* Al10Zn13Au13 (space group C2/m): ML-r2SCAN, quasi-harmonic to first order mean linear thermal expansion at 300 K by r2SCAN 15.4 10⁻⁶/K
* Zr₄SiGeO₁₂ (space group P3₁21): ML-r2SCAN, quasi-harmonic to first order mean linear thermal expansion at 300 K by r2SCAN 6.3 10⁻⁶/K
* Y₂GeSe (space group R3̄m): ML-DFT (r2SCAN) mean linear thermal expansion at 300 K 10.9 ppm/K
* TaV₃ (space group Immm): ML-DFT (r2SCAN) mean linear thermal expansion at 300 K 7.5 ppm/K
* AlSi₄As (space group Pmn2₁): ML-r2SCAN+rVV10 mean linear thermal expansion at 300 K 3.5 ppm/K
* Hg₃BeS₄ (space group Pmma): ML-r2SCAN, quasi-harmonic to first order mean linear thermal expansion at 300 K by r2SCAN 7.7 10⁻⁶/K
* Na₉MnSiH₂₁Os₃ (space group P2₁/m): ML-r2SCAN, quasi-harmonic to first order mean linear thermal expansion at 300 K by r2SCAN 28.4 10⁻⁶/K
* ZnGaBO4 (space group I212121): ML-r2SCAN, quasi-harmonic to first order mean linear thermal expansion at 300 K by r2SCAN 3.6 10⁻⁶/K
* chromium phosphide (space group P6̄m2): ML-DFT (r2SCAN) mean linear thermal expansion at 300 K 8.0 ppm/K
* ordered Ta₀.₈Nb₀.₂C (space group R3̄m): ML-DFT (r2SCAN) mean linear thermal expansion at 300 K 6.2 ppm/K
* TiIrC (space group P3m1): ML-r2SCAN, quasi-harmonic to first order mean linear thermal expansion at 300 K by r2SCAN 6.9 10⁻⁶/K
* K₄ZnP₂ (space group R3m): ML-r2SCAN+rVV10, quasi-harmonic to first order mean linear thermal expansion at 300 K by r2SCAN 26.1 10⁻⁶/K